ML estimates for real and hypothetical materials (not simulated directly):

With an ML model of the study of adsorption in HSE06+D4 (starting from r²SCAN's structures), we obtain for the (11-20) surface of BaPr3Cu4 [P3m1] an adsorption energy of CO by HSE06+D4 of -2.06 eV.
With ML-RPBE, we obtain for a (081)-oriented Cu3Pd5 surface [Cmmm] an adsorption energy of CO by RPBE of -1.51 eV.
Calculations on a (001)-oriented ordered GaTe1.2Se0.8Au surface [P2/m] with ML-RPBE yield an adsorption energy of N by RPBE of 2.17 eV.
With an ML model of the study of adsorption in HSE06+D4 (starting from r²SCAN's structures), we obtain for a (110)-oriented NaNd(WO4)2 surface [Pc] an adsorption energy of NH3 by HSE06+D4 of -1.28 eV.